{"formula": "rhombohedral DyAu9Bi2", "sg": "R-3m", "xc": "ML-r2SCAN", "absorptive part ε2 of the complex permittivity for 633 nm light": 21.6}
{"formula": "orthorhombic YAlSi", "sg": "Cmcm", "xc": "ML-r2SCAN", "absorptive part ε2 of the complex permittivity for 633 nm light": 24.0}
{"formula": "tetragonal MgSnPt4Zn2", "sg": "P4/mmm", "xc": "ML-r2SCAN", "absorptive part ε2 of the complex permittivity for 633 nm light": 12.3}
{"formula": "tetragonal Ca3Ge2Se2", "sg": "I4/mmm", "xc": "ML-r2SCAN", "absorptive part ε2 of the complex permittivity for 633 nm light": 5.8}